Machine-learning estimates, not calculations

Compound; Symmetry; Case; Method; Binding energy (Fermi level at the conduction band's bottom) [eV]
monoclinic HfO2; P21/c; one Re atom in place of a host Hf atom adjacent to the Sn_Hf substitutional defect; ML-predicted HSE06; -0.72